{"formula": "non-crystalline B68C4H22N6 (ρ = 2.484 g/cm³)", "xc": "ML-DFT (r2SCAN)", "remark": "a learned potential made the glass", "ε_s": 13}
{"formula": "MgCaTe2", "sg": "I-42d", "case": "Cl on Te's site, in the growth that favours it most", "xc": "ML-r2SCAN+rVV10 with HSE06 band edges", "remark": "further charges may be stable", "formation energy with the Fermi level at midgap [eV]": 0.6}
{"formula": "Gd4Si3S12", "sg": "R3c, No. 161", "case": "Gd vacancy", "xc": "ML-DD-RSH-CAM", "remark": "further charges may be stable", "(0/-1) defect level above the top of the valence band [eV]": 1.1}
{"formula": "3C-Ag", "case": "isolated Cu impurity", "xc": "ML-DFT (r2SCAN)", "dissolution energy from the elemental solute [eV]": 0.4}
{"formula": "CaInAlSe4", "sg": "Cmcm, No. 63", "xc": "ML-DFT (r2SCAN)", "B_0 [GPa]": 43}
{"formula": "Th2TiS6", "sg": "C2/m, No. 12", "xc": "ML-r2SCAN+rVV10", "conduction-band effective mass [m0]": 1.7}
{"formula": "B in the Mo matrix (T = 700 K)", "xc": "ML-DFT (r2SCAN)", "grain boundary segregation free energy [eV]": -2.9}
{"formula": "(2 1 0) SrGaF5 surface", "sg": "I4/m, No. 87", "xc": "ML-DFT (r2SCAN)", "ionisation energy [eV]": 8.9}